{"formula": "LaMgGa2AgAs4", "sg": "P1", "case": "(10-1) surface", "xc": "ML-r²SCAN", "IP [eV]": 4.5}
{"formula": "La4LuMgSi2O9F7", "sg": "No. 1", "case": "(12-3) slab", "xc": "ML-r²SCAN", "IP [eV]": 6.3}
{"formula": "Bi4TeSe4S", "sg": "No. 141", "case": "(110) slab", "xc": "ML-r²SCAN+rVV10", "IP [eV]": 5.3}
{"formula": "YAgSnS3", "sg": "No. 12", "case": "(40-1) slab", "xc": "ML-r²SCAN", "IP [eV]": 5.0}
{"formula": "YAlS3", "sg": "No. 36", "case": "(010) slab", "xc": "ML-r²SCAN+rVV10", "IP [eV]": 7.2}
{"formula": "IrAsS", "sg": "R3m", "case": "(11-20) surface", "xc": "ML-r²SCAN+rVV10", "IP [eV]": 5.3}
{"formula": "Rb4SrI6", "sg": "No. 167", "case": "(01-15) slab", "xc": "ML-r²SCAN+rVV10", "IP [eV]": 5.6}
{"formula": "CaCo2O4", "sg": "No. 13", "case": "(121) slab", "xc": "ML-r²SCAN", "IP [eV]": 4.2}
{"formula": "Cs2K4Pd3C6", "sg": "No. 12", "case": "(100) slab", "xc": "ML-r²SCAN", "IP [eV]": 1.9}
{"formula": "Cd(IO3)2", "sg": "P-42m", "case": "(101) surface", "xc": "ML-r²SCAN", "IP [eV]": 7.0}
{"formula": "CuC6O4N6H4", "sg": "No. 14", "case": "(100) slab", "xc": "ML-r²SCAN+rVV10", "IP [eV]": 6.8}
{"formula": "CdAs2O6", "sg": "No. 162", "case": "(10-10) slab", "xc": "ML-r²SCAN", "IP [eV]": 8.4}
{"formula": "Cs2TlCl5", "sg": "No. 62", "case": "(301) slab", "xc": "ML-r²SCAN+rVV10", "IP [eV]": 6.8}
{"formula": "Y4TiO8", "sg": "No. 12", "case": "(20-1) slab", "xc": "ML-r²SCAN", "IP [eV]": 6.6}
{"formula": "BaFe2S4", "sg": "No. 97", "case": "(101) slab", "xc": "ML-r²SCAN", "IP [eV]": 5.5}
{"formula": "Na6UMo4O18", "sg": "No. 2", "case": "(010) slab", "xc": "ML-r²SCAN", "IP [eV]": 6.9}
{"formula": "NaNiO2", "sg": "No. 63", "case": "(110) slab", "xc": "ML-r²SCAN", "IP [eV]": 3.2}
{"formula": "SbCu8Ga7O16", "sg": "C2/m", "case": "(120) surface", "xc": "ML-r²SCAN", "IP [eV]": 4.8}
{"formula": "ZnCr5S8", "sg": "No. 119", "case": "(116) slab", "xc": "ML-r²SCAN+rVV10", "IP [eV]": 5.5}
{"formula": "BSeH", "sg": "P-3m1", "case": "(0001) surface", "xc": "ML-r²SCAN+rVV10", "IP [eV]": 5.7}
{"formula": "Sc2GeSe4", "sg": "No. 166", "case": "(10-17) slab", "xc": "ML-r²SCAN+rVV10", "IP [eV]": 5.4}
{"formula": "YInSc2O6", "sg": "No. 26", "case": "(100) slab", "xc": "ML-r²SCAN", "IP [eV]": 5.9}
{"formula": "Ba11CaAl6P14", "sg": "No. 71", "case": "(011) slab", "xc": "ML-r²SCAN+rVV10", "IP [eV]": 3.4}
{"formula": "Zr7TiMo16O64", "sg": "No. 12", "case": "(10-1) slab", "xc": "ML-r²SCAN", "IP [eV]": 8.1}
{"formula": "Rb2DySbSe4", "sg": "No. 11", "case": "(101) slab", "xc": "ML-r²SCAN+rVV10", "remark": "4f levels left out", "IP [eV]": 4.1}
{"formula": "MgWO4", "sg": "I41/a", "case": "(001) surface", "xc": "ML-r²SCAN+U", "IP [eV]": 8.3}
{"formula": "MgGeAs2", "sg": "No. 4", "case": "(001) slab", "xc": "ML-r²SCAN", "IP [eV]": 5.2}
{"formula": "Cs2SrSnTe2Se4", "sg": "P-3m1", "case": "(01-11) surface", "xc": "ML-r²SCAN", "IP [eV]": 4.2}
{"formula": "BiGdO3", "sg": "No. 14", "case": "(111) slab", "xc": "ML-r²SCAN", "IP [eV]": 5.1}
{"formula": "K4Zn7Sn6Sb10", "sg": "No. 160", "case": "(11-20) slab", "xc": "ML-r²SCAN", "IP [eV]": 4.0}
{"formula": "PbMoO4", "sg": "No. 88", "case": "(101) slab", "xc": "ML-r²SCAN", "IP [eV]": 6.2}
{"formula": "Cs2LiNbS4", "sg": "No. 87", "case": "(100) slab", "xc": "ML-r²SCAN+rVV10", "IP [eV]": 5.5}